compound	space group	theory	plasma frequency [eV]
Mg4Ni2InSn4	C2/m	ML-DFT-r2SCAN	4.54
Mg3Cu4SbAu4	Pm	ML-DFT-r2SCAN	5.49